Estimates for ideal, clean interfaces

formula, theory, remark, work of separation (WoS) [J/m2]
Pt(111)/InP(100) interface, ML-estimated r²SCAN+rVV10, this method failed a lab check: work of separation, 3.42
Cmcm CaAg(111) on Pnma Co2Si(001), ML-estimated r²SCAN+rVV10, -, 2.6